Estimates, from a fitted model

Columns: ML-estimated lattice constant a [Angstrom]; ML-estimated linear thermal expansion coefficient [ppm/°C]; ML-estimated formation energy [eV/atom]; ML-estimated Debye temperature [K]
La0.05Ce0.95B2Ru3 [P6/mmm], 5.688 7.6 -0.52 392
Sr3Ir4Ga3.8Sn0.2 [I-43m], 8.84 11 -0.59 229
Zr0.993Tb0.007S2 [Fm-3m], 4.172 13 -1.77 274
Na4MgAs2 [R-3m], 5.053 27 -0.59 280
Cd2AgCu [Fm-3m], 5.884 23 -0.04 204
Zn0.21Mg0.79O [Fm-3m], 4.002 12 -2.84 787
CaIn5Ir [P4/mmm], 4.696 16 -0.40 224
Zr0.59Ti0.41Zn2 [Fd-3m], 7.48 13 -0.36 341
La7Fe3 [P6_3mc], 9.95 13 -0.02 153
K4SnSb6 [P-3], 11.11 27 -0.38 160
Li2MnCuO4 [Fd-3m], 5.935 15 -1.83 551
IrMgSb [F-43m], 6.34 10 -0.46 258
Ir0.83Sn0.17O2 [P4_2/mnm], 5.096 4.7 -0.98 443
NbCo6Ge6 [P6/mmm], 4.935 11 -0.27 470
AsPt [P4/mmm], 3.748 11 -0.42 201
Pb0.5La0.76Ti0.24Co0.5O3 [P4mm], 4.746 11 -2.52 360
NdRu4As12 [Im-3], 8.48 9 -0.49 352
BaCaAsF [P4/nmm], 4.538 19 -2.44 274
Rb5AsP4S12 [P4_2/m], 11.89 32 -0.86 174
Hg2Sb4SnS10 [P4_2/mbc], 7.77 17 -0.31 184
Mn2F [I4/mmm], 3.910 18 -1.31 391
Pr1.38Ca1.62Te4 [I-43d], 8.92 14 -1.69 197
Al3Ge2Pt3Rh [P-62m], 7.26 12 -0.81 277
BaNi2As1.5P0.5 [I4/mmm], 4.097 15 -0.76 252